Predictions of a model fitted to DFT (not calculations).

With ML-r²SCAN, we obtain for amorphous Zr59Ni33Mo8 (remark: a learned potential made the glass; the modulus is about 15% above a fully relaxed glass's) an elastic modulus of 79 GPa. With ML-r²SCAN+rVV10, we obtain for amorphous AlGaSiOx (Al:Ga:Si = 61:21:18) (remark: a learned potential made the glass) an elastic modulus of 127 GPa. With ML-r²SCAN+rVV10, we obtain for amorphous Ge–Te–Se (31 at.% Ge, 41 at.% Te and 28 at.% Se) (remark: a learned potential made the glass) an elastic modulus of 19.2 GPa. With ML-r²SCAN+rVV10, we obtain for amorphous BiZnSiOx (Bi:Zn:Si = 48:29:23) (remark: a learned potential made the glass) an elastic modulus of 58 GPa. With ML-r²SCAN+rVV10, we obtain for amorphous Cl5S70Te25 (remark: a learned potential made the glass) an elastic modulus of 13.0 GPa. With ML-r²SCAN, we obtain for Al–Pb glass (51 at.% Al and 49 at.% Pb) (remark: a learned potential made the glass; the modulus is about 15% above a fully relaxed glass's) an elastic modulus of 45.5 GPa. Calculations on amorphous InGaTaOx (In:Ga:Ta = 43:29:28) with ML-r²SCAN+rVV10 (remark: a learned potential made the glass) yield an elastic modulus of 104 GPa. With ML-r²SCAN+rVV10, we obtain for amorphous LaZrSrOx (La:Zr:Sr = 61:29:10) (remark: a learned potential made the glass) an elastic modulus of 87 GPa. With ML-r²SCAN+rVV10, we obtain for amorphous As–Te–Se (13 at.% As, 24 at.% Te and 63 at.% Se) (remark: a learned potential made the glass) an elastic modulus of 15.0 GPa. With ML-r²SCAN+rVV10, we obtain for amorphous TaSiTiOx (Ta:Si:Ti = 54:32:14) (remark: a learned potential made the glass) an elastic modulus of 81 GPa. With ML-r²SCAN+rVV10, we obtain for amorphous BiTiTeAlOx (Bi:Ti:Te:Al = 41:22:18:19) (remark: a learned potential made the glass) an elastic modulus of 63 GPa. Calculations on amorphous Si18S33Se49 with ML-r²SCAN+rVV10 (remark: a learned potential made the glass) yield an elastic modulus of 10.8 GPa. With ML-r²SCAN, we obtain for amorphous Rh52B24Ta24 (remark: a learned potential made the glass; the modulus is about 15% above a fully relaxed glass's) an elastic modulus of 170 GPa. With ML-r²SCAN+rVV10, we obtain for amorphous Fe–Si–H (56 at.% Fe, 11 at.% Si and 33 at.% H, mass density 1.751 g cm⁻³) (remark: a learned potential made the glass) an elastic modulus of 117 GPa. With ML-r²SCAN+rVV10, we obtain for amorphous Ir71Hf21Si8 oxynitride with 34% N (remark: a learned potential made the glass) an elastic modulus of 124 GPa. With ML-r²SCAN+rVV10, we obtain for amorphous Ge–B–Te–Se (8 at.% Ge, 8 at.% B, 67 at.% Te and 17 at.% Se) (remark: a learned potential made the glass) an elastic modulus of 18.5 GPa. Calculations on amorphous Zn54Ge38W5Al3 oxide with ML-r²SCAN+rVV10 (remark: a learned potential made the glass) yield an elastic modulus of 79 GPa. Calculations on amorphous GeZrZnBiOx (Ge:Zr:Zn:Bi = 71:19:5:5) with ML-r²SCAN+rVV10 (remark: a learned potential made the glass) yield an elastic modulus of 62 GPa. Calculations on amorphous SiWAlTaOx (Si:W:Al:Ta = 63:20:9:8) with ML-r²SCAN+rVV10 (remark: a learned potential made the glass) yield an elastic modulus of 53 GPa. Calculations on amorphous tantalum strontium oxide (Sr/(Ta+Sr) = 0.03) with ML-r²SCAN+rVV10 (remark: a learned potential made the glass) yield an elastic modulus of 90 GPa. With ML-r²SCAN+rVV10, we obtain for amorphous InWSiAlOx (In:W:Si:Al = 44:26:18:12) (remark: a learned potential made the glass) an elastic modulus of 75 GPa. With ML-r²SCAN+rVV10, we obtain for amorphous Sn–Ge–As–P (30 at.% Sn, 15 at.% Ge, 46 at.% As and 9 at.% P) (remark: a learned potential made the glass) an elastic modulus of 45.9 GPa. Calculations on amorphous silicon magnesium oxide (Mg/(Si+Mg) = 0.12) with ML-r²SCAN+rVV10 (remark: a learned potential made the glass) yield an elastic modulus of 71 GPa. With ML-r²SCAN+rVV10, we obtain for amorphous HfTaLaOx (Hf:Ta:La = 74:19:7) (remark: a learned potential made the glass) an elastic modulus of 134 GPa.